{"compound": "film of Ti3AlN(100) [Pm-3m] on CuAlSe2(103) [I-42d]", "method": "ML-r²SCAN+rVV10 with HSE06 band edges", "remark": "this method failed a lab check", "hole barrier [eV]": 1.32}